Values estimated by a neural network (not calculations):

According to ML-r²SCAN, Na4P4O8N4H4·4H2O (P-1, no. 2) has an ε_inf of 2.38. According to ML-r²SCAN, CF2KO (P2_1, no. 4) has an ε_inf of 1.99. According to ML-PBEsol+U, NiMo2O7 (P21/c) has an ε_inf of 4.09. According to ML-r²SCAN, KLi2GaF6 (R3) has an ε_inf of 1.99. According to ML-r²SCAN, TlIr2S3 (P-3m1) has an electronic contribution to the dielectric constant from r2SCAN of 14.2. According to ML-r2SCANh, Ba3OSSe (P2_1/m, no. 11) has an ε_inf of 4.16. At the ML-r²SCAN level, Cs2SnZn (Cmcm, no. 63) shows an ε_inf of 8.4. At the ML-HSE06 level, AsBi3O7 (Iba2, no. 45) shows an ε_inf of 5.23. At the ML-HSE06 level, HfO4Sn (P1, no. 1) shows an ε_inf of 4.09. At the ML-r2SCAN+U and HSE06 level, BaBiLaMgO6 (P4, no. 75) shows an ε_inf of 4.28. At the ML-HSE06 level, MgO10P2V2 (C2, no. 5) shows an ε_inf of 3.33. At the ML-HSE06 level, F27Mg3Rh2Ru3 (P2_1, no. 4) shows an ε_inf of 2.74.